Machine-learning estimates, not calculations

- rock-salt InTe(110) on a cubic FeNi₃(110) substrate: surrogate r2SCAN+rVV10 work of separation 2.5 J/m^2
- Fd-3m TiW(110) [bcc (110)] on P42/mnm FeF2(110): surrogate r2SCAN+rVV10 (remark: this method failed a lab check: work of separation) work of separation 2.1 J/m^2
- orthorhombic NiGe(001) on a hexagonal Nb₃S₄(11-20) substrate: surrogate r2SCAN+rVV10 work of separation 1.5 J/m^2
- fcc Cu(110) on a hexagonal TaSi₂(10-10) substrate: surrogate r2SCAN+rVV10 work of separation 3.3 J/m^2
- tetragonal CoPt(001) on a cubic Si(111) substrate: surrogate r2SCAN+rVV10 (remark: this method failed a lab check: work of separation) work of separation 4.7 J/m^2
- Fm-3m NiSi2(110) on R-3m PtTe(0001): surrogate r2SCAN+rVV10 work of separation 0.7 J/m^2
- bcc Cs(100) on a tetragonal SrS₂(112) substrate: surrogate r2SCAN+rVV10 (remark: this method failed a lab check: work of separation) work of separation 0.9 J/m^2
- CsCl-type ThTe(111) on an AuCu3-type TmIn₃(100) substrate: surrogate r2SCAN+rVV10 work of separation 2 J/m^2
- rhombohedral Bi(01-12) on a trigonal CaMg₂As₂(0001) substrate: surrogate r2SCAN+rVV10 (remark: this method failed a lab check: work of separation) work of separation 0.5 J/m^2
- fluorite CaF₂(111) on an ε-GaSe(0001) substrate: surrogate r2SCAN+rVV10 work of separation 0.3 J/m^2
- Fm-3m Xe(111) on I41/amd BaCu2O2(100): surrogate r2SCAN+rVV10 work of separation 0.2 J/m^2
- monoclinic Pd₇Se₂(001) on a hexagonal ZnO(11-20) substrate: surrogate r2SCAN+rVV10 (remark: this method failed a lab check: work of separation) work of separation 1.3 J/m^2